Estimates for ideal, clean interfaces

Fm3̄m Cu (111) deposited on R3̄m NiCl₂ (0001) by ML-predicted r²SCAN+rVV10 (remark: this method failed a lab check: work of separation) → interface separation energy 0.4 J/m^2
P6₃/mmc Mg (101̄0) deposited on P6/mmm YCu₅ (101̄0) by ML-predicted r²SCAN+rVV10 → interface separation energy 2.1 J/m^2
Pm-3m HoTl(110) on I4/mmm Hf3Te2(001) by ML-predicted r²SCAN+rVV10 → interface separation energy 0.9 J/m^2
P4/mmm Ba2Nb5O9(001) on P63/mmc AlTi4N3(0001) by ML-predicted r²SCAN+rVV10 → interface separation energy 2.5 J/m^2
P63/mmc V2AlC(0001) on P63/mmc La(0001) by ML-predicted r²SCAN+rVV10 → interface separation energy 3.1 J/m^2
C2/m CuAl(001) on P3121 IrGe4(10-11) by ML-predicted r²SCAN+rVV10 → interface separation energy 2 J/m^2
F4̄3m AlP (100) deposited on Fm3̄m Li₂Te (111) by ML-predicted r²SCAN+rVV10 → interface separation energy 0.9 J/m^2
Fm3̄m TiN (100) deposited on Fd3̄m MgIn₂S₄ (100) by ML-predicted r²SCAN+rVV10 (remark: this method failed a lab check: work of separation) → interface separation energy 0.8 J/m^2
P4/mmm CoPt (100) deposited on Pm3̄m TaIr₃ (100) by ML-predicted r²SCAN+rVV10 → interface separation energy 5.7 J/m^2
P4̄m2 Si₃Ge (210) [diamond structure (310)] deposited on Pnnm FeP₂ (101) by ML-predicted r²SCAN+rVV10 → interface separation energy 2.3 J/m^2
P63/mcm Ta5N6(0001) on R-3c Ti2O3(0001) by ML-predicted r²SCAN+rVV10 → interface separation energy 4.7 J/m^2
Ni(001) on Sn-ended Ti2SnC(0001) (211 MAX structure) by ML-predicted r²SCAN+rVV10 (remark: this method has passed no lab check, and failed one on pairs that react) → work of interfacial separation per unit area 3.6 J/m^2
I4/mmm MoSi₂ (001) deposited on P6₃/mmc PdTe (101̄0) by ML-predicted r²SCAN+rVV10 → interface separation energy 1.7 J/m^2
Pnma NiSi (001) deposited on Fm3̄m ZrB₁₂ (100) by ML-predicted r²SCAN+rVV10 → interface separation energy 3.2 J/m^2
Pm-3m PrB6(111) on Im-3m W(111) by ML-predicted r²SCAN+rVV10 → interface separation energy 3.2 J/m^2
Be (0001)/TiAl-ended Ti₃AlN (001) by ML-predicted r²SCAN+rVV10 (remark: this method has passed no lab check, and failed one on pairs that react) → work of interfacial separation per unit area 2.9 J/m^2
P3̄m1 Sc₂C (0001) deposited on I4₁/amd HfSiO₄ (100) by ML-predicted r²SCAN+rVV10 (remark: this method failed a lab check: work of separation) → interface separation energy 2 J/m^2
Fm3̄m NaCl (100) deposited on Cmme Pb₂OClF (111) by ML-predicted r²SCAN+rVV10 → interface separation energy 0.3 J/m^2
P6/mmm NdGa₂ (0001) deposited on R3̄m Ba₃As₂O₈ (0001) by ML-predicted r²SCAN+rVV10 (remark: this method failed a lab check: work of separation) → interface separation energy 0.8 J/m^2
Pnma IrSi (010) deposited on R3̄m Ca₂Pt₃O₈ (0001) by ML-predicted r²SCAN+rVV10 (remark: this method failed a lab check: work of separation) → interface separation energy 0.7 J/m^2
Fm3̄m Co₂FeAl (100) deposited on Pmmn Cu₃Al (001) by ML-predicted r²SCAN+rVV10 → interface separation energy 3.5 J/m^2
Pm3̄m MgAu (110) deposited on F4̄3m InSb (111)A by ML-predicted r²SCAN+rVV10 (remark: this method failed a lab check: work of separation) → interface separation energy 1 J/m^2
Pbcn V2C(010) on I-42d CuGaS2(101) by ML-predicted r²SCAN+rVV10 (remark: this method failed a lab check: work of separation) → interface separation energy 2.6 J/m^2
Pc Ag₂ZnSiO₄ (010) deposited on I4̄2d MgGeAs₂ (110) by ML-predicted r²SCAN+rVV10 → interface separation energy 1.1 J/m^2